Estimates, from a fitted model

Columns: ML-estimated dielectric constant; ML-estimated average atomic volume [Å³]; ML-estimated band gap [electron-volts]
Ba3MgP2O9 = 11.7 13.97 6.9
BiSbBN2 = 26.7 16.94 1.2
K10Br4O3 = 8.3 29.0 2.8
CaZrSiO5 = 19.0 12.58 5.9
C0.05Kr0.95 = 2.54 41.7 9.7
Sr3GdTa3S12 = 26.1 22.8 1.7
Ba2CoSi2S7 = 9.5 24.2 2.7
Ca3YRhO6 (space group R-3c) = 13.0 12.72 2.6